Machine-learning estimates, not calculations

theta-aluminum oxide in C2/m, No. 12, nearest-neighbor F_O–Ta_Al pair
functional: ML-HSE06
complex binding energy (F_O¹⁻ + Ta_Al¹⁻ → (F_O-Ta_Al)²⁻, > 0 is attractive): 1.73 eV

InGaZnO4 in P2/m, O on In's site next to Sc on Ga's site, an ordered alloy
functional: surrogate HSE06
complex binding energy (n-type limit, E_F = E_c, > 0 is attractive): 0.49 eV

4H-SiC in P63mc, B on Si's site next to Mg on Si's site
functional: ML-HSE06
complex binding energy (n-type limit, E_F = E_c, > 0 is attractive): -0.86 eV

zinc-blende ZnSe in F-43m, C on Se's site next to Cl on Se's site
functional: surrogate HSE06
complex binding energy (C_Se⁰ + Cl_Se¹⁺ → (C_Se-Cl_Se)¹⁺, > 0 is attractive): 0.22 eV